formula & symmetry & system & functional & remark & result \\
\hline
ML GaS in contact with ZrN (100) & - & - & ML-r2SCAN+rVV10 & - & ideal work of separation (unrelaxed) 1.45 J/m2 \\
CdS (10$\bar{1}$0) (P6$_3$mc) grown on Rb$_2$O (0001) (R$\bar{3}$m) & - & - & ML-r2SCAN+rVV10 with HSE06 band edges & - & valence band offset (CdS relative to Rb$_2$O) -1.96 eV \\
β-Al$_{0.75}$Ga$_{1.25}$O$_3$/β-AlGaO$_3$, coherently strained to (010)-oriented β-Ga$_2$O$_3$ & - & - & an ML model of a dielectric-dependent hybrid+SOC & this method failed a lab check & conduction band offset (β-AlGaO$_3$ relative to β-Al$_{0.75}$Ga$_{1.25}$O$_3$) 0.31 eV \\
Sr$_7$As$_2$PdN$_2$ & P2$_1$/c, #14 & P$_\text{As}$ & ML-HSE & further charges may be stable & charge-state transition level (+1/0) referenced to the VBM 0.09 eV \\
V$_2$Hf$_6$Te$_3$O$_{23}$ & Pnma, #62 & - & ML-r²SCAN & - & ε(0) 18.7 \\
PbMg15Nb32O96 & C2 & - & ML-r²SCAN & - & formation energy from the elements -2.95 eV atom⁻¹ \\
RbAlSnP2 & Pnma & (001) surface & ML-r2SCAN+rVV10 & - & ionization potential 2.18 eV \\
Sn$_2$Au$_7$ & R$\bar{3}$m, #166 & - & ML-r²SCAN & - & predicted band-gap energy 0.00 eV \\
BiSn$_{16}$Cd$_8$Be$_8$P$_{31}$ & P1, #1 & (01$\bar{1}$) surface plane & ML-r²SCAN & - & surface energy 0.79 J/m2 \\
Rh$_2$RbCl$_6$ & Fd$\bar{3}$m, #227 & - & ML-GGA-PBEsol & - & formation energy from the elements -0.97 eV atom⁻¹ \\
KHgF$_3$ (100) (Pm$\bar{3}$m) grown on Ba$_2$ZnSb$_2$ (010) (Ibam) & - & - & ML-r2SCAN+rVV10 with HSE06 band edges & - & valence band offset (KHgF$_3$ relative to Ba$_2$ZnSb$_2$) -2.33 eV \\
zinc(II) oxide & P6$_3$mc, #186 & Nd$_\text{Zn}$ & an ML model of the study of a defect (r2SCAN, against HSE06's band edges, with one trapped carrier's self-interaction removed) & further charges may be stable & mid-gap defect formation energy in the most favourable chemical-potential limit -0.06 eV \\
Sr$_4$Ba$_2$N$_3$F$_3$ & P$\bar{3}$m1, #164 & - & ML-HSE & - & predicted band-gap energy 2.10 eV \\
Ni$_2$Zr & P6/mmm, #191 & (21$\bar{3}$1) surface plane & ML-r²SCAN & - & surface energy 2.07 J/m2 \\
largely disordered La$_3$Cr electrode on a-ZrO$_2$, with 4.5 interfacial O atoms per nm² & - & - & ML-r²SCAN & a learned potential made the glass & work of separation W$_{sep}$ without relaxation 4.26 J/m2 \\
Tl2Au2P2Se6 & C2/m & (010) surface, from the bulk band edges & ML-HSE & - & ionization potential 5.65 eV \\
NpSc$_6$O$_{12}$ & R$\bar{3}$, #148 & - & ML-r2SCAN+U & - & predicted band-gap energy 2.76 eV \\
amorphous Al$_{0.68}$Y$_{0.32}$O$_{0.6}$N$_{0.6}$ & - & - & ML-r2SCAN+rVV10 & a learned potential made the glass & density 3.88 g cm⁻³ \\
ErYO2(SeO4) & Cc & - & ML-r²SCAN & - & ε(0) 12.0 \\
UPa$_3$K$_4$N$_8$ & P2$_1$, #4 & neutral Vac$_\text{N}$, N-rich growth conditions & ML-r²SCAN & - & formation enthalpy 3.48 eV \\
Zn$_2$Si$_2$Mo$_2$PbO$_{14}$ & C2/c, #15 & - & ML-r2SCAN, averaged at 300 K, over all directions & - & mean hole effective mass m$_h$* 5.1 m_e \\
MoNi$_4$–GaN (0001) interface & - & - & ML-r2SCAN with HSE06 band edges & this method failed a lab check & Schottky barrier height for electrons 1.17 eV \\
Zr$_5$NIn$_5$ & C2/m, #12 & - & ML-r²SCAN & - & shear modulus 54 GPa \\
YC$_2$–β-Ga$_2$O$_3$ (100) interface & - & - & ML-r²SCAN & - & γ$_{int}$ -2.21 J/m2 \\
In$_2$Sr$_4$Ba & R$\bar{3}$m, #166 & - & ML-r²SCAN & - & predicted band-gap energy 0.00 eV \\
ZnBa$_3$ & Cmcm, #63 & - & ML-r2SCAN+rVV10 & - & shear modulus 6.0 GPa \\
Al$_{0.0625}$Ga$_{0.9375}$As$_{0.75}$P$_{0.25}$/Si$_{0.0625}$Ge$_{0.875}$Sn$_{0.0625}$, coherently strained to (001)-oriented AlAs & - & - & ML-HSE06+SOC & this method failed a lab check & conduction band offset (Si$_{0.0625}$Ge$_{0.875}$Sn$_{0.0625}$ relative to Al$_{0.0625}$Ga$_{0.9375}$As$_{0.75}$P$_{0.25}$) -0.17 eV \\
MoHf$_3$C$_4$ & R$\bar{3}$m, #166 & (0001) surface plane & ML-r²SCAN & - & surface energy 3.23 J/m2 \\
Pb$_7$Ag$_2$TlZr$_3$ & P1, #1 & - & ML-r²SCAN & - & shear modulus 25.6 GPa \\
Be35AuO36 & P3m1 & - & ML-HSE & - & high-frequency dielectric constant 3.25 \\
Li2Nb4O11 & C2/c & - & ML-r2SCAN0 & - & ε(0) 38.9 \\
PtCaBa & Pnma, #62 & - & ML-r²SCAN & - & bare plasma frequency ω$_{pl}$ 2.10 eV \\